Machine-learning estimates, not calculations

monoclinic HfO2 [P21/c], Mn on Hf's site next to Ni on Hf's site by surrogate HSE06 → binding energy at E_F = the conduction band's bottom -1.36 eV